Calculated results with some random noise added

When an Y–La defect pair (Y(Hf)–La(Hf)) in HZO (Pc) (ordered alloy phase) is calculated with approximate hybrid DFT (HSE06), the transition level above valence band (0/-2) is 1.27 eV.
We ran approximate hybrid DFT (HSE06) on a Si–Nb defect pair (Si(Hf)–Nb(Hf)) in monoclinic hafnium oxide (P21/c) and found that its transition level above valence band (+1/0) is 4.16 eV.
When a Sc–Mg defect pair (Sc(Zr)–Mg(Zr)) in m-zirconia is calculated with approximate hybrid DFT (HSE06) (remark: the host may rearrange around Mg_Zr–Sc_Zr(0)), the transition level above valence band (0/-1) is 1.03 eV.
We ran approximate hybrid DFT (HSE06) on a Zr–Zr defect pair (Zr(Al)–Zr(Al)) in wurtzite aluminum nitride (P63mc) and found that its transition level above valence band (-1/-2) is 4.69 eV.